Within ML-r2SCAN, the Mn₃W/amorphous ZrO₂ interface, with 4.5 interfacial O atoms per nm² (remark: a learned potential made the glass; this method failed a lab check) is found to have an effective work function (EWF) of 4.36 eV. Within ML-r²SCAN+rVV10, the Ir (110)/1L WS₂ junction is found to have an unrelaxed work of separation W_sep of 1.76 J/m2. Within ML-r²SCAN and HSE06, H₂₇C₂₇ClO₃F₂ [Fdd2, #43] is found to have an ε_inf of 2.63. CoAl (110)/Ca-terminated orthorhombic perovskite-type CaZrO₃ (010) was studied in ML-r²SCAN+rVV10 with HSE06 band edges, where its electron injection barrier equals 1.86 eV. Within ML-r²SCAN+rVV10 with HSE06 band edges, Mn on Al's site in Al4SbAs3 [P-43m] (remark: further charges may be stable) is found to have a (0/-1) CTL above the VBM of 0.67 eV. Within ML-r2SCAN, MgCo₈Ru₃ [P3̄m1, #164] is found to have an average linear thermal expansivity at T = 300 K of 10.0 ppm/K. amorphous Ge₆As₁₄Se₈₀ (at.%) was studied in ML-r²SCAN+D3 (remark: a learned potential made the glass), where its per-atom formation energy equals 0.00 eV per atom. NbSi2 on AlN(000-1) was studied in ML-r2SCAN, where its specific interface energy γ_i equals 2.70 J/m2. Ba₇MgZn₄Te₄O₂₄ [P2, #3] was studied in ML-r2SCAN, where its electron effective mass m* equals 0.36 mₑ. Within ML-r²SCAN+rVV10, RbGaPo2 [I4/mcm] is found to have an incompressibility of 20.2 GPa. Within ML-r²SCAN+D3, amorphous Ga₆Ge₆Sb₆Te₈₂ (at.%) (remark: a learned potential made the glass) is found to have a per-atom formation energy of 0.03 eV per atom. Within ML-r2SCAN, YAl₃Zn₇GaCo₂ [P4/mmm, #123] is found to have an E_f of -0.24 eV per atom. Zr3Co on CdS(10-10) was studied in ML-r2SCAN, where its specific interface energy γ_i equals -1.25 J/m2. MgCu₅ [C2/m, #12] was studied in ML-r2SCAN, where its shear modulus μ equals 43.9 GPa. SnAs₂O₇ [Pa3̄, #205] was studied in ML-r2SCAN, where its static dielectric constant κ equals 6.7. cubic TiN (100) on a tetragonal RuO₂ (110) substrate was studied in ML-r²SCAN+rVV10 (remark: this method failed a lab check), where its work of separation (WoS) equals 2.58 J/m2.